Rough figures, taken from calculations and perturbed at random

Within approximate HSE06, Be substituting for Si next to Ti on the Si site in 4H-SiC [P63mc] is found to have a charge-neutral pair binding energy of 0.59 eV.
Within approximate HSE06, Si on Ga's site next to interstitial H in beta-Ga2O3 is found to have a binding energy of the pair in charge state 0 of -0.6 eV.
Within approximate HSE06, C on the N site paired with Li substituting for Al in wurtzite AlN [P63mc] (remark: C_N–Li_Al can rearrange into a lower defect) is found to have a binding energy in the neutral charge state of 1.03 eV.
The Ca_Ga substitutional defect with the Cd_Ga substitutional defect as its nearest neighbour in wurtzite GaN was studied in approximate HSE06, where its pair binding energy (Ca_Ga(0) + Cd_Ga(0) → Ca_Ga–Cd_Ga(0)) equals -0.38 eV.
One Mg atom in place of a host Zn atom as a nearest neighbour of a single Li atom replacing Zn in wurtzite ZnO was studied in approximate HSE06 (remark: Li_Zn probably holds its hole too weakly here), where its binding energy associated with Li_Zn(-1) + Mg_Zn(0) → Li_Zn–Mg_Zn(-1) equals -0.43 eV.
Within approximate HSE06, a complex of substitutional scandium on the hafnium sublattice and the oxygen vacancy in HfO2 [Pca21] is found to have a binding energy of the complex formed via Sc_Hf(-1) + v_O(+1) → Sc_Hf–v_O(0) of 0.43 eV.
Within approximate HSE06, the Ga_Sb-Zn_Ga pair in zinc-blende GaSb [F-43m] (remark: Ga_Sb(-1) may not be converged) is found to have a binding energy of the -2 complex of 0.36 eV.
The Y_Zr-Y_Zr complex in Hf0.5Zr0.5O2 in hafnia's polar orthorhombic form, with Hf and Zr in alternate (001) planes was studied in approximate HSE06, where its E_B (neutral) equals 0.34 eV.